Estimates, from a fitted model

Each compound, then its ML-estimated bulk modulus [gigapascals]
Cr4ZnAlS10, 93
GaIO (Pmmn), 32.0
V3B, 220
SnBiSe3, 41.1
WCuS4, 31.2
Ga7Ti3, 108
Mo2P, 248
NbGe (Pm-3m), 162
NiN2, 208
BiSbF8, 27.3
Zn2InPO6, 118
AuSi3, 115
Hg3Cs2Br8, 13.4
Cd0.48Ni2O7Tl1.52, 163
Fe2Dy2O7, 171
AgInVC, 126
Fe2BaTe3, 27.1
In2Cu, 73
CeC (Fm-3m), 92
F (Cmce), 3.89
ZnRb2C4N4, 14.7
Yb3Mn6Tl2Cu4O19, 153
Ce2C3S6 (C2/m), 37.9
W2Yb2O7, 190